Crystal & Space group & Case & Method & Remark & Result \\
\hline
P63/mmc TaS2(0001) on Fd-3m La2Zr2O7(110) & - & - & ML-r²SCAN+rVV10 & this method failed a lab check & separation work 0.4 J/m2 \\
amorphous Ge33Ga22Se45 & - & - & ML-r²SCAN+rVV10 & a learned potential made the glass & Young's modulus E 45 GPa \\
Mg3FeS4 & P-43m & - & ML-r2SCAN & - & incompressibility 59 GPa \\
CaSnO3/YAlO3 interface, coherently strained to (001)-oriented CaZrO3 & - & - & an ML model of a dielectric-dependent hybrid+SOC & this method failed a lab check & conduction band offset ΔE_c (positive if lower in CaSnO3) 2.7 eV \\
CoF3 & R-3c & (01-12) surface, from the bulk band edges & ML-HSE06 & - & ionization energy 11.6 eV \\
CaSb2O6 & P-31m & N at the O position (N(O)), in the growth that favours it most & ML-r²SCAN with HSE06 band edges & further charges may be stable & midgap formation energy 3.6 eV \\
PbC4NH5S2 & P-1 & - & ML-r2SCAN & - & hole effective mass 1.5 m_0 \\
Nd(HCO2)3 & R3m & (11-20) surface plane & ML-r2SCAN & - & surface energy 0.5 J/m2 \\
amorphous Ge32Te55Se13 & - & - & ML-r²SCAN with HSE06's shift & a learned potential made the glass; this method failed a lab check & estimated Tauc-plot optical bandgap 0.6 eV \\
RbNaLa4O7 & I41cd & - & ML-r2SCAN & - & ε(0) 22 \\
amorphous Si57Ti23P20 oxide & - & - & ML-r²SCAN+rVV10 & a learned potential made the glass & E_form -2.9 eV atom⁻¹ \\
Cr2Pd3 & Cmcm & - & ML-r2SCAN & - & intraband plasma frequency 2.9 eV \\